Q: What does ML-r2SCAN with HSE06 band edges give for Y on N-terminated diamond(001) (remark: this method failed a lab check)?
A: The Schottky barrier to the conduction band is 3.60 eV.